Estimates for ideal, clean interfaces

1. cubic BAs(110) covered by hexagonal Pt2Si3(0001): ML-estimated r2SCAN+rVV10 (remark: this method failed a lab check: work of separation) ideal work of separation 1.87 J/m2
2. orthorhombic InVO4(010) covered by zircon-type ZrSiO4(100): ML-estimated r2SCAN+rVV10 ideal work of separation 2.09 J/m2
3. fcc Cu(100) covered by rhombohedral HgIn(01-12): ML-estimated r2SCAN+rVV10 ideal work of separation 1.98 J/m2
4. Pm-3n Nb3Sn(110) on Cmcm SrSn(010): ML-estimated r2SCAN+rVV10 ideal work of separation 1.57 J/m2
5. delafossite CuCrO2(01-12) covered by cubic Ir(100): ML-estimated r2SCAN+rVV10 (remark: this method failed a lab check: work of separation) ideal work of separation 2.19 J/m2
6. Pm-3m FeNi3(111) on P-6m2 WN(0001): ML-estimated r2SCAN+rVV10 ideal work of separation 5.54 J/m2
7. tetragonal Sn(110) covered by Pu2C3-type Y2C3(100): ML-estimated r2SCAN+rVV10 ideal work of separation 1.8 J/m2
8. cubic GeTe(110) covered by cubic ScF3(110): ML-estimated r2SCAN+rVV10 ideal work of separation 0.38 J/m2
9. hexagonal Cd(10-11) covered by tetragonal Sn(110): ML-estimated r2SCAN+rVV10 ideal work of separation 1.19 J/m2
10. Pb(111) on HfSiO4(101) (zircon structure): ML-estimated r2SCAN+rVV10 (remark: this method failed a lab check: a work of adhesion's change between two substrates) ideal work of separation 0.71 J/m2
11. Tl(0001)/YAlO3(100) interface: ML-estimated r2SCAN+rVV10 (remark: this method failed a lab check: a work of adhesion's change between two substrates) ideal work of separation 0.62 J/m2
12. I4/mcm Hf2Ge(112) on C2/m TaSb2(001): ML-estimated r2SCAN+rVV10 ideal work of separation 3.44 J/m2
13. bcc Mo(110) covered by orthorhombic ZrPtGe(100): ML-estimated r2SCAN+rVV10 ideal work of separation 3.86 J/m2
14. rhombohedral RbTmO2(10-14) covered by AlB2-type ThNi2(0001): ML-estimated r2SCAN+rVV10 (remark: this method failed a lab check: work of separation) ideal work of separation 1.47 J/m2
15. Pm-3m HoRh(111) on P63/mcm Hf5Ge3(0001): ML-estimated r2SCAN+rVV10 ideal work of separation 4.36 J/m2
16. γ-AgI(110) covered by anti-ThCr2Si2-type La2BiO2(103): ML-estimated r2SCAN+rVV10 (remark: this method failed a lab check: work of separation) ideal work of separation 0.63 J/m2
17. cubic SnTe(100) covered by cubic Ir(111): ML-estimated r2SCAN+rVV10 (remark: this method failed a lab check: work of separation) ideal work of separation 2.09 J/m2
18. rhombohedral RbErS2(10-14) covered by monoclinic Ta2O5(100): ML-estimated r2SCAN+rVV10 ideal work of separation 0.7 J/m2
19. I41/amd Mo2N(001) on Fm-3m NaBr(100): ML-estimated r2SCAN+rVV10 (remark: this method failed a lab check: work of separation) ideal work of separation 0.61 J/m2
20. hexagonal CaTa4O11(11-20) covered by hexagonal Mg(0001): ML-estimated r2SCAN+rVV10 (remark: this method failed a lab check: work of separation) ideal work of separation 1.43 J/m2
21. InSe(0001) [P-6m2] covered by rhombohedral NdAlO3(0001): ML-estimated r2SCAN+rVV10 ideal work of separation 0.35 J/m2
22. orthorhombic ZnSiN2(100) covered by tetragonal WSi2(001): ML-estimated r2SCAN+rVV10 (remark: this method failed a lab check: work of separation) ideal work of separation 2.71 J/m2
23. cubic ZnSe(110) covered by pyrochlore Lu2Sn2O7(110): ML-estimated r2SCAN+rVV10 ideal work of separation 0.61 J/m2
24. orthorhombic Pt3Ge2(001) covered by hexagonal YGa2(0001): ML-estimated r2SCAN+rVV10 ideal work of separation 2.78 J/m2
25. Ag(111)/Mg-ended KMgF3(001) interface: ML-estimated r2SCAN+rVV10 (remark: this method failed a lab check: a work of adhesion's change between two substrates) ideal work of separation 0.45 J/m2
26. hexagonal YB2(10-11) covered by hexagonal Pd2Ge(10-10): ML-estimated r2SCAN+rVV10 ideal work of separation 3.09 J/m2
27. P-3m1 CaCd2P2(0001) on P-3m1 SrMg2Bi2(0001): ML-estimated r2SCAN+rVV10 ideal work of separation 0.99 J/m2
28. tetragonal K2UO4(001) covered by tetragonal BaO2(001): ML-estimated r2SCAN+rVV10 ideal work of separation 0.35 J/m2
29. I41md TaAs(001) on I4/mmm Hf3Te2(001): ML-estimated r2SCAN+rVV10 ideal work of separation 1.45 J/m2
30. Bi(0001)/C-ended Ti3AlC(001) interface: ML-estimated r2SCAN+rVV10 (remark: this method has passed no lab check, and failed one on pairs that react) ideal work of separation 1.59 J/m2
31. orthorhombic ZrPtGe(101) covered by hexagonal Hf(10-10): ML-estimated r2SCAN+rVV10 ideal work of separation 4.07 J/m2
32. tetragonal TiSb2(110) covered by tetragonal Ta5Si3(101): ML-estimated r2SCAN+rVV10 ideal work of separation 2.96 J/m2